Surrogate-model predictions

compound	space group	system	method	remark	result
zinc-blende CdTe	F-43m	single F atom replacing Te paired with Ba occupying one Cd site at nearest-neighbour distance	ML-HSE06	-	binding energy of the neutral pair 0.76 eV
wurtzite GaN	-	substitutional F on the N sublattice next to S at a N site	ML-predicted HSE06	-	binding energy at E_F = mid-gap -0.79 eV
β-Ga2O3	-	nearest-neighbor pair of interstitial Cr and substitutional As on the O sublattice	ML-HSE06	shallow levels aren't counted	location of ε(+3/+2) above the valence band edge 1.63 eV
4H-SiC	-	nearest-neighbour configuration of Sc at a site normally held by C and one Ge atom in place of a host Si atom	estimated HSE06	-	binding energy evaluated at the conduction band's bottom 0.04 eV